Output of a DFT surrogate for real and hypothetical materials (not calculations).

With ML-r²SCAN, we obtain for Re-doped Cu at 900 K a free energy of segregation to grain boundaries of -0.3 eV.